Approximate values from a learned model for real and hypothetical materials (not simulated directly).

When C13H14O3Se2 (space group P21) is calculated with ML-r2SCAN+rVV10, the hole mass is 6.8 m_e.
We ran ML-r2SCAN on TbRhIn (space group Pnma) and found that its plasma frequency is 3.61 eV.